Surrogate-model predictions

α-Al2O3, complex of one Fe atom in place of a host Al atom and Si on the Al sublattice at nearest-neighbour separation
functional: estimated HSE06
remark: shallow levels aren't counted
ε(+1/0) above the valence band maximum: 3.72 eV

HfZrO4 (Pc), Zr vacancy directly beside the N_O substitutional defect, an ordered alloy
functional: surrogate HSE06
pair binding energy (N_O(-1) + v_Zr(-2) → N_O–v_Zr(-3)): 1.53 eV

zinc-blende GaAs, nearest-neighbor pair of Nb at a Ga site and F substituting for As
functional: ML-HSE06
remark: shallow levels aren't counted
thermodynamic +2/0 level above the valence band: 0.59 eV

Si2N2O (Cmc21), interstitial K immediately neighbouring substitutional N on the O site
functional: ML-estimated HSE06
remark: shallow levels aren't counted
location of ε(0/-2) above the valence band edge: 6.01 eV